Machine-learning estimates, not calculations

* CaCrO4 (101) covered by Bi2Se3 (0001): surrogate r2SCAN+rVV10 work of separation 0.29 J/m²
* ZnO2H2 (010) covered by Nb2O5 (100): surrogate r2SCAN+rVV10 work of separation 1.19 J/m²
* YPd3 (111) covered by LuRh2 (110): surrogate r2SCAN+rVV10 work of separation 3.17 J/m²
* BAsO4 (100) covered by CoPt (100): surrogate r2SCAN+rVV10 (remark: this method failed a lab check: work of separation) work of separation 1.86 J/m²
* Pd3Te2 (010) covered by NbP (001): surrogate r2SCAN+rVV10 work of separation 3.24 J/m²
* monoclinic MoO2 (100) covered by YZn (100): surrogate r2SCAN+rVV10 work of separation 3.12 J/m²
* ScNi2 (100) covered by ScB12 (100): surrogate r2SCAN+rVV10 work of separation 4.23 J/m²
* SrIn2P2 (0001) covered by PrOBr (001): surrogate r2SCAN+rVV10 work of separation 0.45 J/m²
* NaF (100) covered by AlGaAs2 (100) [zincblende (110)]: surrogate r2SCAN+rVV10 work of separation 0.49 J/m²
* TiSe2 (0001) covered by Na (111): surrogate r2SCAN+rVV10 work of separation 1.27 J/m²
* BaCl2 (001) covered by CdTe (111)B: surrogate r2SCAN+rVV10 work of separation 0.49 J/m²
* Er (0001) covered by TaSb2 (001): surrogate r2SCAN+rVV10 work of separation 3.27 J/m²
* P63/mmc Hf(10-10) on Fddd RuAl2(101): surrogate r2SCAN+rVV10 (remark: this method failed a lab check: work of separation) work of separation 3.73 J/m²
* P4/mmm TaRu(111) on P63/mmc Tl(0001): surrogate r2SCAN+rVV10 work of separation 2.3 J/m²
* Mg (0001) covered by PaAs2 (001): surrogate r2SCAN+rVV10 work of separation 1.28 J/m²
* NaI (100) covered by GeS (100): surrogate r2SCAN+rVV10 work of separation 0.26 J/m²
* Ia-3 Dy2O3(110) on P-43m Cu3TaS4(110): surrogate r2SCAN+rVV10 work of separation 1.02 J/m²
* C2/c Y2SiO5(10-1) on R-3m BaNiF6(11-20): surrogate r2SCAN+rVV10 work of separation 0.98 J/m²
* TiAlN2 (001) [rock salt (100)] covered by Nb (100): surrogate r2SCAN+rVV10 work of separation 3.29 J/m²
* monoclinic BiVO4 (010) covered by Cs2O (0001): surrogate r2SCAN+rVV10 work of separation 0.65 J/m²
* Ca2Pt3O8 (0001) covered by Ti8C5 (0001): surrogate r2SCAN+rVV10 (remark: this method failed a lab check: work of separation) work of separation 6.33 J/m²
* YRh2 (100) covered by Nd (0001): surrogate r2SCAN+rVV10 work of separation 3.04 J/m²
* Pt (111) on a TiO2 (110) (brookite structure) substrate: surrogate r2SCAN+rVV10 (remark: this method failed a lab check: a work of adhesion's change between two substrates) work of separation 0.86 J/m²
* Pd4Se (100) covered by ScPt3 (110): surrogate r2SCAN+rVV10 work of separation 3.66 J/m²